formula & space group & case & functional & remark & result \\
\hline
HgPt$_2$O$_6$ & Pnnm & - & ML-r2SCAN & - & bare plasma frequency ω$_{pl}$ 1.41 eV \\
Pd3Be2Br & I4/mmm & - & ML-r2SCAN & - & estimated bandgap energy 0.00 eV \\
niobium & - & Ga at infinite dilution & ML-r2SCAN & - & enthalpy of solution from the pure element -0.79 eV \\
Sr$_2$In$_3$PaSe$_6$ & C2/m & - & ML-r²SCAN+rVV10 & - & static k value 25.5 \\
CaGeTe$_2$ & Pm & - & ML-HSE06 & - & estimated bandgap energy 1.31 eV \\
Ba$_5$Tm$_6$P$_4$O$_{24}$ & P4$_2$/m & - & ML-r2SCAN & - & ε$_{inf}$ 3.56 \\
SrGeN$_2$ (1 3 0) & Cmce & - & an ML model of the study of adsorption in HSE06+D4 (starting from r²SCAN's structures) & - & energy change on oxygen adsorption using the HSE06 hybrid functional with Grimme's D4 dispersion 0.89 eV \\
rock-salt NiO(100) on orthorhombic Bi$_2$TeO$_6$(010) & - & - & ML-r²SCAN+rVV10 & this method failed a lab check & work per unit area to separate the interface into two free surfaces 1.38 J/m^2 \\
CaBi$_2$ contact to ZnTe(001) & - & - & ML-r²SCAN with HSE06 band edges & this method failed a lab check & n-type SBH 0.75 eV \\
WIrNb$_2$ & P4/mmm & - & ML-r2SCAN & - & estimated bandgap energy 0.00 eV \\
amorphous Si83B9Ca8 oxynitride with 13% N & - & - & ML-r²SCAN+rVV10 & a learned potential made the glass & dens. 2.37 g cm⁻³ \\
Mg$_{14}$Ga$_4$Sn$_3$Pd$_2$ & P$\bar{3}$ & - & ML-r2SCAN & - & average linear thermal expansivity at T = 300 K 17.4 ppm/K \\